Crystal; Space group; System; Functional; Work function [eV]
Al₂Au₅Sr; No. 71; (013) slab; ML-r²SCAN; 3.95